These calculated values have been blurred a little, so none is exact

approximate HSE06 gives a nearest-neighbor pair of an O_i interstitial and an O interstitial in alpha-quartz SiO2 in P3221 (remark: O_i–O_i(-3) is lower with its parts further apart; O_i–O_i(-3) may not be converged) a -2/-3 ionization level above the VBM of 6.84 eV.

approximate HSE06 gives phosphorus replacing a silicon atom beside chlorine on the carbon site in 4H-SiC (remark: Cl_C–P_Si(+4) may not be converged) a ε(+4/+3) referenced to the valence band edge of 0.07 eV.

approximate HSE06 predicts that a vacancy on the N site beside a C atom occupying a N site in β-Si3N4 (remark: C_N–v_N(-4) may not be converged; at or just beyond a band edge in HSE06) has an energy of the -3/-4 transition above the valence band top of 5.77 eV.

approximate HSE06 gives a nearest-neighbor pair of a vacancy on the oxygen site and sulfur in place of one oxygen atom in monoclinic HfO2 (remark: S_O–v_O(+8) is lower with its parts further apart; S_O–v_O(+8) has rearranged away from the named sites; S_O–v_O(+8) may not be converged; S_O–v_O(+6) is lower with its parts further apart; S_O–v_O(+6) has rearranged away from the named sites; S_O–v_O(+6) may not be converged; the host may rearrange around S_O–v_O(+6); the host may rearrange around S_O–v_O(+8); a level of S_O–v_O may be missing) a transition level above valence band (+8/+6) of 0.42 eV.

approximate HSE06 predicts that Be on Al's site next to Ti on Al's site in wurtzite AlN has a ε(+1/0) above the valence band maximum of 0.7 eV.

approximate HSE06 predicts that Ga on Zr's site next to N on O's site in monoclinic ZrO2 has a ε(+3/+2) above the valence band maximum of 1.64 eV.

approximate HSE06 predicts that one H atom in an interstitial position as a nearest neighbour of a single H interstitial in α-Al2O3 has a transition level above valence band (+2/0) of 3.66 eV.

approximate HSE06 gives germanium at an yttrium site paired with hafnium replacing an yttrium atom in bixbyite Y2O3 a +2/0 charge-state transition energy above the VBM of 3.49 eV.